double-layer CrO2F2 by ML-r2SCAN+rVV10 (remark: this method failed a lab check) → reversible work of separation per unit interface area 0.248 J m⁻²